Output of a DFT surrogate for possibly hypothetical materials.

According to ML-r2SCAN+rVV10, AlInPd4 (Pmn21, no. 31) has an unscreened free-carrier plasma energy ħω_p of 4.83 eV.
According to ML-DFT-r2SCAN, GaIn3Y4 (P4/mmm, no. 123) has a Q_LSP (−ε′/ε″) at 633 nm of 0.12.